Output of a DFT surrogate for materials that may not exist (not simulated directly).

an ML model of a learned potential predicts that non-crystalline Si-Sc-Mg-Zr-O-N (cation ratio Si:Sc:Mg:Zr = 36:33:24:7, N/(N+O) = 0.14) has a density ρ of 3.29 g/cc.